Machine-learning estimates, not calculations

We ran ML-estimated HSE06 on the nearest-neighbour pair of a single N atom replacing O and one Co atom in an interstitial position in monoclinic HfO2 in P21/c (remark: shallow levels aren't counted) and found that its thermodynamic charge transition level (+4/+2) from the valence band is 0.99 eV. We ran surrogate HSE06 on the 1NN complex of substitutional Na on the Al site with an empty Al lattice site in wurtzite AlN in P63mc (remark: shallow levels aren't counted) and found that its transition level above valence band (-3/-4) is 3.1 eV. When a Si_Mo substitution paired with interstitial Fe in 2H-MoS2 in P63/mmc is calculated with ML-predicted HSE06, the equilibrium binding energy at the valence band's top is 1.25 eV. We ran ML-estimated HSE06 on a Be_Cd substitution next to a H_i interstitial in zinc-blende CdTe and found that its binding energy of the complex formed via Be_Cd(0) + H_i(-1) → Be_Cd–H_i(-1) is 0.38 eV.